{"formula": "amorphous S0.61Te0.25Si0.14", "xc": "ML-r2SCAN+D3", "remark": "a learned potential made the glass", "formation energy [eV/atom]": -0.26}
{"formula": "Al2HfSe5", "sg": "P63mc", "case": "(21-30) surface", "xc": "ML-r2SCAN+rVV10", "ionization potential [eV]": 5.93}
{"formula": "RuZn", "sg": "Pmna", "xc": "ML-r2SCAN meta-GGA", "energy of formation [eV per atom]": -0.01}
{"formula": "CoSn2/CdTe(110) interface", "xc": "ML-r2SCAN meta-GGA", "interface energy [J/m²]": 0.55}